Machine-learning estimates:

Tl(0001) on a Sc-terminated aluminium diboride-type ScB₂(112̄1) substrate by ML-r2SCAN+rVV10 (remark: this method failed a lab check) → separation work 1.3 J/m2
AlGaSb (Al content 12.5%)/InAlSb (In content 18.75%) interface on a (110) InAs substrate by ML-HSE06 + spin-orbit coupling (remark: this method failed a lab check) → valence-band offset (Al₀.₁₂₅Ga₀.₈₇₅Sb minus In₀.₁₈₇₅Al₀.₈₁₂₅Sb) 0.2 eV
ZnTe/In₀.₈₇₅Al₀.₁₂₅As₀.₁₈₇₅P₀.₈₁₂₅ interface on a (001) InP substrate by ML-HSE06 + spin-orbit coupling (remark: this method failed a lab check) → valence-band offset (ZnTe minus In₀.₈₇₅Al₀.₁₂₅As₀.₁₈₇₅P₀.₈₁₂₅) 0.5 eV
amorphous B23Ge45Ag6Se26 by ML-r2SCAN+rVV10 (remark: a learned potential made the glass) → Young's modulus 63 GPa
TaTe₂ (2L) by ML-r2SCAN+rVV10 (remark: this method failed a lab check) → work of adhesion (Wad) 0.41 J/m2
NbB₂/AlN(0001̄) Schottky junction by ML-r2SCAN with HSE06 band edges (remark: this method failed a lab check) → electron Schottky barrier 2.5 eV
MgSc₄O₇ (space group Pmn2₁, no. 31), fluorine at the oxygen position by ML-hybrid DFT (HSE06) (remark: further charges may be stable) → donor level (+/0) above Ev 4.6 eV
CaSn(GaO3)2 (space group R-3), (10-11) surface, from the bulk band edges by ML-DFT (r2SCAN) → ionization energy 7.5 eV
AlGaAs (Al content 25%)/AlGaAs (Al content 75%) interface on a (001) InP substrate by ML-HSE06 + spin-orbit coupling (remark: this method failed a lab check) → valence-band offset (Al₀.₂₅Ga₀.₇₅As minus Al₀.₇₅Ga₀.₂₅As) 0.3 eV
amorphous Ge59Y20Al12Zr9 oxynitride with 17% N by ML-r2SCAN with HSE06's shift (remark: a learned potential made the glass; this method failed a lab check) → predicted optical gap E_opt from Tauc extrapolation 4.1 eV
Ti₂NiAg₂ (space group Cmmm, no. 65) by ML-DFT (r2SCAN) → free-carrier plasma frequency 3.7 eV
Mg0.125Cd0.0625Zn0.8125O/GaN on GaN(0001) by ML-HSE06 + spin-orbit coupling (remark: this method failed a lab check) → conduction-band offset (GaN minus Mg₀.₁₂₅Cd₀.₀₆₂₅Zn₀.₈₁₂₅O) 0.4 eV
SrAg₂SiSe₄ (space group I4̄2m, no. 121), temperature: 300 by ML-DFT (r2SCAN) → direction-averaged phonon thermal conductivity of the isotopically pure crystal at 300 K from the Boltzmann transport equation with r2SCAN 0.6 W/mK
In₃Hf in contact with a-Al₂O₃ by ML-DFT (r2SCAN) (remark: a learned potential made the glass) → work per unit area to separate the interface without relaxation 0.6 J/m2
BaSr₂B₆S₁₂ (space group R3̄, no. 148) by ML-DFT (r2SCAN) → predicted band-gap energy 3.2 eV
bcc hafnium metal, dilute-limit Bi incorporation by ML-DFT (r2SCAN) → enthalpy of dissolution of the solute from its elemental form -0.3 eV
tetragonal ZrS(001) on top of monoclinic InTaO₄(010) by ML-r2SCAN+rVV10 with HSE06 band edges (remark: this method failed a lab check) → electron Schottky barrier 1.0 eV
Y₄FeCo₂Ge₂B₂₀ (space group P3m1, no. 156) by ML-DFT (r2SCAN) → free-carrier plasma frequency 1.9 eV
Y₂PdGa(001) surface (space group P2₁/m, no. 11) by ML-DFT (r2SCAN) → surface formation energy 1.1 J/m2
amorphous Si53Mg38W9 oxide by ML-r2SCAN+rVV10 (remark: a learned potential made the glass) → Young's modulus 79 GPa
CaHf6TiN10 (space group C2) by ML-DFT (r2SCAN) → electron effective mass 0.6 m0
manganous carbonate (MnCO₃) (space group P2₁/c, no. 14), manganese diffusing interstitially, ion charge: 2, path: the easiest by ML-HSE06 on a learned potential's paths → diffusion barrier 1.2 eV
BaCaBiN₂ (space group Pmmm, no. 47) by ML-DFT (r2SCAN) → E_form -0.7 eV per atom
CuPd(110) on an orthorhombic perovskite-type LaScO₃(001) substrate by ML-r2SCAN+rVV10 with HSE06 band edges → electron Schottky barrier 2.9 eV
half-Heusler TaRuSb, selenium at the antimony position by ML-r2SCAN with HSE06 band edges (remark: further charges may be stable) → donor level (+/0) above Ev 1.3 eV
monolayer HfSe2 on Sn(100) by ML-r2SCAN+rVV10 → energy per unit area to separate the interface into unrelaxed slabs 0.4 J/m2
TaZnGa₃Co₂ (space group P1̄, no. 2) by ML-DFT (r2SCAN) → ρ(300 K) 51 micro-ohm cm
amorphous Sb59Y31La10 oxynitride with 29% N by ML-DFT (r2SCAN) (remark: a learned potential made the glass) → formation energy E_f -2.0 eV per atom
Y₄P₂AsS (space group P2/m, no. 10) by ML-r2SCAN+rVV10 → E_form -2.0 eV per atom
Na₂CaNiO₄ (space group Iba2, no. 45) by ML-hybrid DFT (HSE06) → total (electronic + ionic) dielectric constant 10
VN(100)/1L GaTe by ML-r2SCAN+rVV10 with HSE06 band edges (remark: this method failed a lab check) → electron Schottky barrier 0.4 eV
PrZr₂O₄N(010) surface (space group Cmcm, no. 63) by ML-DFT (r2SCAN) (remark: 4f levels left out) → ionization energy 5.5 eV